Approximate values from a learned model for real and hypothetical materials (not simulated directly)

Within ML-GW (G₀W₀@r2SCAN), monoclinic sodium hafnium fluoride Na$_5$Hf$_2$F$_{13}$ in C2/m, monoclinic is found to have an estimated bandgap energy of 11.17 eV.

Within ML-HSE06, Ba3Mn3Co2NiP6 in Pmn21 is found to have an estimated bandgap energy of 0.00 eV.

Within ML-HSE06, triclinic C$_{10}$H$_8$FeN$_8$O$_2$ in P$\bar{1}$, triclinic is found to have an estimated bandgap energy of 2.60 eV.

Within ML-HSE06, triclinic O$_{14}$H$_{13}$BrN$_2$PdS in P$\bar{1}$, triclinic is found to have an estimated bandgap energy of 4.34 eV.

orthorhombic Ti$_3$GePb$_{12}$O$_{20}$ in P2$_1$2$_1$2$_1$, orthorhombic was studied in ML-GW (G₀W₀@HSE06), where its estimated bandgap energy equals 3.80 eV.

Within ML-HSE06, monoclinic C$_{24}$Cs$_{18}$Cu$_2$I$_2$N$_4$O$_3$ in C2, monoclinic is found to have an estimated bandgap energy of 2.40 eV.

monoclinic AcLaNbVO$_8$ in Pc, monoclinic was studied in an ML model of an optimally tuned hybrid with spin-orbit coupling, where its estimated bandgap energy equals 5.46 eV.

Within ML-HSE06, triclinic yttrium zirconium fluoride YZr$_3$F$_{15}$ in P$\bar{1}$, triclinic is found to have an estimated bandgap energy of 8.11 eV.